Estimated by a model fitted to DFT

Compound; Method; Remark; Work of separation [J/m²]
cubic NaBr(100) on top of tetragonal LaOF(100); estimated r2SCAN+rVV10; -; 0.41
I41md NbAs(101) on P63/mmc MoTe2(0001); estimated r2SCAN+rVV10; this method failed a lab check: work of separation; 0.54
hexagonal Nb2GaC(0001) on top of orthorhombic Bi2O2S(110); estimated r2SCAN+rVV10; this method failed a lab check: work of separation; 3.11
tetragonal Pb2ZrTiO6(100) [perovskite (110)] on top of orthorhombic LaRhO3(100); estimated r2SCAN+rVV10; -; 3.34
cubic HoTl(100) on top of orthorhombic Ag3Sn(001); estimated r2SCAN+rVV10; -; 2.29
P-31c Ti3O(0001) on R-3 MnTiO3(0001); estimated r2SCAN+rVV10; this method failed a lab check: work of separation; 3.63
Fddd TiSi2(111) on Pnma Ni2Ge(101); estimated r2SCAN+rVV10; -; 3.02
Ce(111) in contact with Ni2Si(100) (Co2Si type); estimated r2SCAN+rVV10; this method has passed no lab check, and failed one on pairs that react; 3.37
RuAl(110) on Mo-ended Mo3Si(110) (A15 structure); estimated r2SCAN+rVV10; this method has passed no lab check, and failed one on pairs that react; 4.39
cubic Nb(110) on top of tetragonal ScVO4(101); estimated r2SCAN+rVV10; this method failed a lab check: work of separation; 2.37
Imma BaAg2(011) on P63/mmc Zr(10-11); estimated r2SCAN+rVV10; -; 1.9
TiAl(101) in contact with VN(110) (rock salt type); estimated r2SCAN+rVV10; this method has passed no lab check, and failed one on pairs that react; 3.76
R-3 La4Ti3O12(10-14) on Pmc21 AlInN2(100) [wurtzite (11-20)]; estimated r2SCAN+rVV10; -; 2.15
cubic YNi2(100) on top of cubic YMg(110); estimated r2SCAN+rVV10; -; 2.62
tetragonal TiAl(110) on top of orthorhombic ScSi(001); estimated r2SCAN+rVV10; -; 2.39
Rh(001) in contact with Ni2B(112) (CuAl2 type); estimated r2SCAN+rVV10; this method has passed no lab check, and failed one on pairs that react; 4.62
Pm-3m YPd3(110) on Fd-3m ZnGa2O4(110); estimated r2SCAN+rVV10; this method failed a lab check: work of separation; 2.32
P4/nmm CuMnAs(001) on Immm Na2PtO2(011); estimated r2SCAN+rVV10; this method failed a lab check: work of separation; 0.86
hexagonal MoTe2(0001) on top of orthorhombic Sr2PdO3(101); estimated r2SCAN+rVV10; -; 0.53
cubic V3Sn(111) on top of cubic Ir(111); estimated r2SCAN+rVV10; -; 5.39
P21/m ZrTe3(001) on Pm-3m TbHg(100); estimated r2SCAN+rVV10; -; 2.2
tetragonal Ni3P(110) on top of cubic Li2Te(111); estimated r2SCAN+rVV10; this method failed a lab check: work of separation; 0.98
tetragonal TiAl(001) on top of rhombohedral BaGeF6(11-20); estimated r2SCAN+rVV10; this method failed a lab check: work of separation; 0.96
Fddd TiGe2(111) on I-42d AgAlTe2(101); estimated r2SCAN+rVV10; this method failed a lab check: work of separation; 0.76
monoclinic ZrSe3(001) on top of rhombohedral LaAlO3(11-20); estimated r2SCAN+rVV10; -; 0.44
Fm-3m ZrN(100) on Pm-3m LaSn3(110); estimated r2SCAN+rVV10; -; 1.43
Li(110) in contact with GaN(10−10) (wurtzite type); estimated r2SCAN+rVV10; this method failed its lab check; 1.83
monoclinic ZnWO4(010) on top of tetragonal MnF2(100); estimated r2SCAN+rVV10; -; 0.59
tetragonal AgAlS2(103) on top of rhombohedral BaTiO3(11-20); estimated r2SCAN+rVV10; -; 1.22
hexagonal WN(10-12) on top of cubic Cu3TaSe4(100); estimated r2SCAN+rVV10; this method failed a lab check: work of separation; 1.6
cubic Li2O(111) on top of orthorhombic GdScO3(110); estimated r2SCAN+rVV10; -; 1.09
cubic Al(110) on top of monoclinic La2SiO5(100); estimated r2SCAN+rVV10; this method failed a lab check: work of separation; 0.96